Machine-learning estimates, not calculations

[ML-estimated HSE06 hybrid DFT] baddeleyite-type hafnium(IV) oxide, La–Be complex (La_Hf–Be_Hf): binding energy (positive if they attract) (Be_Hf(0) + La_Hf(0) → Be_Hf–La_Hf(0)) = 1.95 eV